About these data: all values are estimated by a machine-learned model of the named method and are neither calculated nor measured. Some random noise has been added.

The defect-pair binding energy obtained with ML-estimated HSE06 for silicon with the Ta interstitial sitting right next to the Au interstitial (remark: all defects neutral) is about 0.83 eV.
Property: defect-pair binding energy (all species neutral, positive for attraction); system: Sn on the Si sublattice and an extra C atom between lattice sites in adjacent positions in the Si lattice; ML-estimated HSE06 value: 0.87 eV.
In this work, the binding energy (neutral pair relative to its separate neutral parts, positive if bound) for a single Cd atom replacing Si in the first coordination shell of H at a site normally held by Ge in SiGe, ordered as zinc blende (the real alloy is random) at the ML-estimated HSE06 level is 1.8 eV.
The ML-estimated HSE06 functional places the total binding energy (fully separated minus clustered, neutral charge states throughout) for the PB2V complex in germanium at about 1.6 eV.
Using ML-estimated HSE06, we find that the cumulative binding energy for a vacancy whose nearest neighbours include one In and three Sb in silicon (remark: all defects neutral) is 6.3 eV.
With exchange and correlation described by ML-estimated HSE06, the binding energy (cost of moving the two defects far apart, all species neutral) for a defect pair in Si (Fd-3m) with the In-on-Si substitution next to substitutional Ti on the Si site is 0.3 eV.
Note on the complex formed when the Na interstitial joins a vacancy whose nearest neighbours include two Zn in silicon: neutral-interstitial binding energy with ML-estimated HSE06 is 2.8 eV.
Our ML-estimated HSE06 estimate of the neutral-state binding energy for the nearest-neighbour pair of one Au atom in an interstitial position and H at a site normally held by Si in SiGe is 3.47 eV.
In the ML-estimated HSE06 description of one Ru atom in an interstitial position paired with vanadium at an interstitial site at nearest-neighbour distance in germanium, the pair binding energy (energy of the isolated neutral defects minus that of the neutral pair) is 1.7 eV.
In the case of one Ta atom in an interstitial position held at a vacancy with two Ga on neighbouring lattice sites in germanium, the incremental binding energy (separate cluster and interstitial minus the combined complex, all neutral) from ML-estimated HSE06 is about 2.4 eV.
[ML-estimated HSE06] The pair binding energy (neutral charge states, negative if unbound) for SiGe, ordered as zinc blende (the real alloy is random) with the Pd-on-Si substitution sitting right next to a single Pd interstitial is 1.7 eV.
As for the 1NN complex of interstitial Cl with an extra Na atom between lattice sites in germanium (remark: all defects neutral), the binding energy with ML-estimated HSE06 comes out at about 0.7 eV.
The ML-estimated HSE06 prediction for the incremental binding energy (separate cluster and interstitial minus the combined complex, all neutral) of an interstitial Ta atom held at a vacancy whose nearest neighbours include three Be in silicon is 2.6 eV.
